Estimated by a model fitted to DFT

ML-estimated r²SCAN predicts that Al diffusing interstitially in monoclinic hafnium(IV) oxide (q=+1) has a migration barrier of 2.58 eV.
ML-HSE06 predicts that Au diffusing interstitially in cuprite red copper oxide (q=+1) has a migration barrier of 0.68 eV.
estimated HSE06 predicts that the C_B–Cl_N center in h-boron nitride in P63/mmc (remark: shallow levels aren't counted) has a transition level above valence band (+1/-1) of 4.58 eV.
surrogate HSE06 gives a pair made of a substitutional Be impurity at the Al site and vanadium at an interstitial site in aluminium nitride (AlN) a binding energy (positive if they attract) (Be_Al(-1) + vanadium_i(0) → Be_Al–vanadium_i(-1)) of 0.65 eV.
estimated HSE06 gives the Ta_Si–Fe_i center in β-trisilicon tetranitride a binding energy (positive if they attract) (Fermi level at the conduction band's bottom) of 0.74 eV.
ML-HSE06 predicts that the P_O–Cu_i center in rutile titanium(IV) oxide (remark: shallow levels aren't counted) has a transition level above valence band (+6/0) of 2.03 eV.
ML-estimated HSE06 predicts that the Ga_C–H_i center in 4H-carborundum has a binding energy (positive if they attract) (Ga_C(-1) + H_i(-1) → Ga_C–H_i(-2)) of -0.38 eV.
ML-predicted HSE06 predicts that the Ge_Al–Re_Al center in α-aluminum(III) oxide in R-3c (remark: shallow levels aren't counted) has a transition level above valence band (+1/-1) of 5.39 eV.
estimated HSE06 gives the Ba_Si–Re_Si center in low quartz (silicon(IV) oxide) a binding energy (positive if they attract) (Ba_Si(+1) + Re_Si(+2) → Ba_Si–Re_Si(+3)) of 0.53 eV.
ML-predicted HSE06 predicts that the Hf_La–P_La center in A-lanthanum sesquioxide has a binding energy (positive if they attract) (Hf_La(0) + P_La(-3) → Hf_La–P_La(-3)) of 0.81 eV.
ML-predicted HSE06 gives the Y_In–Na_i center in indium monophosphide (InP) a binding energy (positive if they attract) (Y_In(0) + Na_i(+1) → Y_In–Na_i(+1)) of 0.04 eV.
ML-HSE06 predicts that C on Ga's site next to S on O's site in beta-Ga2O3 in C2/m has a binding energy (positive if they attract) (C_Ga(+1) + S_O(+4) → C_Ga–S_O(+5)) of 0.86 eV.
ML-predicted r²SCAN gives Cu diffusing interstitially in orthorhombic yttrium(III) fluoride (q=+2) a migration barrier of 1.41 eV.
surrogate HSE06 predicts that N on O's site next to Si on Zr's site in HfZrO4 in Pc (an ordered alloy) (remark: shallow levels aren't counted) has a transition level below conduction band (+7/+5) of 4.71 eV.
estimated HSE06 predicts that the Cr_Si–Li_i center in elemental silicon (Si) has a binding energy (positive if they attract) (Cr_Si(0) + Li_i(+1) → Cr_Si–Li_i(+1)) of 0.34 eV.
ML-predicted HSE06 predicts that the As_Ga–Zr_Ga center in gallium monophosphide (GaP) has a binding energy (positive if they attract) (Fermi level at the conduction band's bottom) of 0.46 eV.